We used a machine-learned model to estimate what the named method would give for every value below; these are not calculations or measurements. Some random noise has been added.

Method: estimated HSE06; property: pair binding energy; structure: Mo at a site normally held by Si paired with Ag at a site normally held by Si at nearest-neighbour distance in 3C-SiC (remark: all defects neutral); value: about 1.2 eV.
In this work, the neutral-pair binding energy for a pair of adjacent defects in bulk 2H-WSe2 comprising Te at a site normally held by Se and one Bi atom in place of a host W atom at the estimated HSE06 level is 0.56 eV.
Note that the estimated HSE06 binding energy (separated minus paired, all defects neutral) for an interstitial Cr atom adjacent to one Cu atom in place of a host Ga atom in zinc-blende GaAs is 1.99 eV.
Within estimated HSE06, the defect binding energy (pair and separate parts all uncharged, positive means bound) for a pair of adjacent defects in Ga2O3 (C2/m) comprising a single Sb atom replacing O and the Na_Ga substitutional defect comes to 3.8 eV.
According to estimated HSE06, the complex binding energy (sum of the two neutral formation energies minus that of the neutral pair) for Co on the Si sublattice directly beside interstitial Co in zircon, ZrSiO4 equals 5.3 eV.
[estimated HSE06] The neutral-state binding energy for a single Ni interstitial immediately neighbouring Cr occupying one Al site in Al2O3 (R-3c) is 1.9 eV.
The table lists the estimated HSE06 neutral binding energy (referenced to the two isolated neutral defects, positive if pairing is favoured) for Ca on the Ga sublattice adjacent to an extra Na atom between lattice sites in zinc-blende GaSb as 1.5 eV.
Our estimated HSE06 estimate of the neutral-pair binding energy for one Co atom in place of a host Te atom next to the As-on-Mo substitution in monolayer MoTe2 is 1.4 eV.
